Surrogate-model predictions

Q: What does ML-HSE06 give for diffusing Nb interstitials, q = +2 in wurtzite ZnO?
A: The activation energy for migration is 1.07 eV.

Q: What does ML-HSE06 give for a complex of C substituting for O and one La atom in place of a host Sc atom at nearest-neighbour separation in C-type Sc2O3 (remark: shallow levels aren't counted)?
A: The transition level above valence band (-1/-2) is 3.71 eV.

Task: estimate the surrogate HSE06 result for C on Zn's site next to Mg on Zn's site in zinc-blende ZnS (F-43m).
Answer: binding energy for C_Zn(-2) + Mg_Zn(0) → C_Zn–Mg_Zn(-2) 0.31 eV

Task: estimate the ML-predicted r2SCAN result for interstitial Ga in the 0 charge state in α-quartz SiO2.
Answer: diffusion barrier 0.47 eV